* non-crystalline indium gallium germanium oxide (Ga/(In+Ga+Ge) = 0.33, Ge/(In+Ga+Ge) = 0.1): ML-r2SCAN+rVV10 (remark: a learned potential made the glass) per-atom formation energy -1.8 eV/atom
* non-crystalline Se-Ge-P (45 at.% Ge and 3 at.% P, balance Se): ML-r2SCAN+rVV10 (remark: a learned potential made the glass) per-atom formation energy -0.1 eV/atom